Estimates for ideal, clean interfaces

| Formula | Functional | Remark | Ideal work of separation [J m-2] |
|---|---|---|---|
| P-6m2 TaN(10-10) on F-43m InAs(110) | ML-predicted r²SCAN+rVV10 | this method failed a lab check: work of separation | 0.63 |